Surrogate-model predictions

Crystal  Symmetry  System  Theory  E_bind (positive if bound) for Li_{Hf}′′′ + Re_{Hf}^{×} → (Li_{Hf}–Re_{Hf})′′′ [eV]
monoclinic HfO2  P21/c  Li on Hf's site next to Re on Hf's site  surrogate HSE06  0.21